Approximate values from a learned model for known or invented materials (not first-principles results)

ML-r2SCAN+rVV10 run on orthorhombic CuPrBi (301) (#62) finished: work function = 3.5 eV